Estimates from a network trained on simulations for materials that may not exist (not simulated directly)

- triclinic SiSn₂Sb₄O₁₀ [No. 1]: ML-r2SCAN+rVV10 estimated direct gap E_g^dir 2.30 eV
- tetragonal Ti₁₃GeSO₄ [No. 139]: ML-DFT (r2SCAN) 650 nm reflectance 55.1 %